# ML estimates for real and hypothetical materials (not first-principles results)

Crystal & Space group & Theory & Predicted E_gap with SO coupling [eV] \\
\hline
Ga3IrO6 & R3 & ML-HSE06 hybrid DFT & 2.73 \\